Machine-learning estimates, not calculations

Q: What does surrogate r2SCAN+rVV10 give for the rhodium(001)/potassium chloride (001) (rock salt structure) interface (remark: this method failed a lab check: a work of adhesion's change between two substrates)?
A: The ideal work of separation is 0.58 J m⁻².

Task: estimate the surrogate r2SCAN+rVV10 result for P4/mbm Nb3B2(111) on P-3m1 Nd2O2S(0001) (remark: this method failed a lab check: work of separation).
Answer: ideal work of separation 1.85 J m⁻²

Q: What does surrogate r2SCAN+rVV10 give for molybdenum disilicide (001) [I4/mmm] on NbRh3(100) [Pm-3m]?
A: The ideal work of separation is 5 J m⁻².

Q: What does surrogate r2SCAN+rVV10 give for I41/amd BaCu2O2(001) on Pm-3m SrZrO3(100)?
A: The ideal work of separation is 2.36 J m⁻².

Task: estimate the surrogate r2SCAN+rVV10 result for molybdenum dioxide (100) [P42/mnm] on PtIn2(111) [Fm-3m].
Answer: ideal work of separation 0.87 J m⁻²

Q: What does surrogate r2SCAN+rVV10 give for Pt(001) on MoB2(01−12) (rhombohedral MoB2 structure) (remark: this method has passed no lab check, and failed one on pairs that react)?
A: The ideal work of separation is 4.53 J m⁻².

Task: estimate the surrogate r2SCAN+rVV10 result for hafnium(0001) [P63/mmc] on rhodium(110) [Fm-3m].
Answer: ideal work of separation 6.28 J m⁻²

Task: estimate the surrogate r2SCAN+rVV10 result for osmium(10-10) [P63/mmc] on Pd3S(111) [Cmcm].
Answer: ideal work of separation 4.06 J m⁻²

Q: What does surrogate r2SCAN+rVV10 give for yttrium dihydride (111) [Fm-3m] on hafnium(0001) [P63/mmc]?
A: The ideal work of separation is 2.22 J m⁻².

Task: estimate the surrogate r2SCAN+rVV10 result for lead(110) [Fm-3m] on pentaniobium trisilicide (100) [I4/mcm].
Answer: ideal work of separation 2.28 J m⁻²

Q: What does surrogate r2SCAN+rVV10 give for LaPt2(100) [Fd-3m] on silver zinc tin sulfide (001) [I-42m] (remark: this method failed a lab check: work of separation)?
A: The ideal work of separation is 2.71 J m⁻².

Q: What does surrogate r2SCAN+rVV10 give for YGa2(0001) [P6/mmm] on barium germanate (001) [P212121] (remark: this method failed a lab check: work of separation)?
A: The ideal work of separation is 1.06 J m⁻².

Task: estimate the surrogate r2SCAN+rVV10 result for TiRe(100) [Pm-3m] on lanthanum fluorosulfide (001) [P4/nmm] (remark: this method failed a lab check: work of separation).
Answer: ideal work of separation 1.93 J m⁻²

Q: What does surrogate r2SCAN+rVV10 give for VRh3(100) [Pm-3m] on scandium vanadate (101) [I41/amd] (remark: this method failed a lab check: work of separation)?
A: The ideal work of separation is 1.7 J m⁻².

Task: estimate the surrogate r2SCAN+rVV10 result for cobalt(10-11) [P63/mmc] on dititanium oxide (0001) [P-3m1].
Answer: ideal work of separation 5.49 J m⁻²

Task: estimate the surrogate r2SCAN+rVV10 result for Ba2NF(10-14) [R-3m] on strontium stannate (010) [Pnma].
Answer: ideal work of separation 2.83 J m⁻²

Q: What does surrogate r2SCAN+rVV10 give for P4/nmm InBi(102) on P3121 GeO2(10-10) (remark: this method failed a lab check: work of separation)?
A: The ideal work of separation is 1.57 J m⁻².

Q: What does surrogate r2SCAN+rVV10 give for P-6m2 WC(10-11) on Fm-3m Rh(111)?
A: The ideal work of separation is 5.01 J m⁻².

Task: estimate the surrogate r2SCAN+rVV10 result for Im-3m Ta(110) on P21/m NbSe3(10-1).
Answer: ideal work of separation 2.4 J m⁻²

Q: What does surrogate r2SCAN+rVV10 give for tetrairon nitride (111) [Pm-3m] on yttrium orthoaluminate (110) [Pnma] (remark: this method failed a lab check: work of separation)?
A: The ideal work of separation is 1.83 J m⁻².

Q: What does surrogate r2SCAN+rVV10 give for praseodymium hexaboride (111) [Pm-3m] on AlGaAs2(100) [P-4m2] [zincblende (110)] (remark: this method failed a lab check: work of separation)?
A: The ideal work of separation is 0.89 J m⁻².

Q: What does surrogate r2SCAN+rVV10 give for Fm-3m Pt(111) on P-31m InSiTe3(0001) (remark: this method failed a lab check: work of separation)?
A: The ideal work of separation is 1.33 J m⁻².

Q: What does surrogate r2SCAN+rVV10 give for LaMg(100) [Pm-3m] on dititanium carbide (100) [Fd-3m]?
A: The ideal work of separation is 1.87 J m⁻².

Task: estimate the surrogate r2SCAN+rVV10 result for Pbam Y4C5(100) on Pm-3m TiRu(100).
Answer: ideal work of separation 2.59 J m⁻²